Machine-learning estimates, not calculations

At the ML-HSE06 level, the In_Hf substitutional defect and an interstitial N atom side by side in monoclinic HfO2 shows a neutral binding energy of 2.53 eV.
At the ML-estimated HSE06 level, the Be_Si-N_Si complex in 4H-SiC (remark: shallow levels aren't counted) shows a +1/0 charge-state transition energy above the VBM of 0.02 eV.